- AlInCu2Te2S2 in P4mm, absolute temperature 300 K: ML-r2SCAN isotopically pure lattice thermal conductivity 3.7 W/(m K)